# Machine-learning estimates for materials that may not exist (not calculations)

Task: estimate the ML-r²SCAN+rVV10 result for the (110) surface of AgZnGaS3 [I-42d].
Answer: surface formation energy 0.61 J/m2

Task: estimate the ML model of the study of a defect (r²SCAN, against HSE06's band edges, with one trapped carrier's self-interaction removed) result for Sb-site Mo in YSbO$_{4}$ [I4$_{1}$/amd] (remark: further charges may be stable).
Answer: formation energy of the defect with the Fermi level at mid-gap, under growth conditions that favour it -0.81 eV

Task: estimate the ML-r²SCAN+rVV10 result for In$_{8}$PTe$_{3}$Se$_{3}$ [R$\bar{3}$m].
Answer: predicted bandgap 0.00 eV

Q: What does ML-r²SCAN+rVV10 give for amorphous Ge60Sr40 oxide (remark: a learned potential made the glass)?
A: The modulus of elasticity is 59 GPa.